Predictions of a model fitted to DFT for materials that may not exist:

[ML-r2SCAN] CdPt on amorphous SiO2 (remark: a learned potential made the glass): work of separation W_sep without relaxation = 0.40 J/m^2
[ML-r2SCAN] Mg10Sc12Sb2Au in Cmmm: bulk elastic modulus = 57 GPa
[ML-r2SCAN] KMg5Be8P9 in Pmma: bulk elastic modulus = 72 GPa
[ML-PBEsol] DyNi2Ge2 in I4/mmm: ρ(300 K) = 20.9 uOhm cm
[ML-HSE06 + spin-orbit coupling] GaAs0.1875Sb0.8125/In0.25Al0.375Ga0.375As heterostructure (substrate: GaAs(001)) (remark: this method failed a lab check): CBO (second layer − the first layer) = -0.07 eV
[ML-r2SCAN+rVV10] Ba2ScZrSe6 in Fm-3m: bulk elastic modulus = 62 GPa
[ML-r2SCAN] Ir (iridium) in Fm-3m, dilute-limit Ti incorporation: heat of solution with respect to the pure elemental solute = -2.86 eV
[ML-r2SCAN] amorphous Si52Al18Y16Ti14 oxynitride with 36% N (remark: a learned potential made the glass): estimated bandgap with tail states = 2.28 eV
[ML-r2SCAN+rVV10 with HSE06 band edges] Pnma YF3(010) on Pnnm RuSb2(110): VBO (film − the substrate) = -5.88 eV
[ML-r2SCAN] melt-quenched amorphous SiO2-TiO2-ZrO2-Al2O3 (molar ratio 64.9:16.5:15.5:3.1) (remark: a learned potential made the glass): static relative permittivity = 6.79
[ML-r2SCAN+rVV10] ScGa(AlO3)2 in R-3: bulk elastic modulus = 218 GPa
[ML-r2SCAN+rVV10] PuAl2O6 in C2: effective mass of holes = 4.9 m_0